Surrogate-model predictions

hexagonal NbN (10-10)/delafossite PtCoO2 (0001) interface / estimated r2SCAN+rVV10 / work of separation W_sep 4.2 J/m^2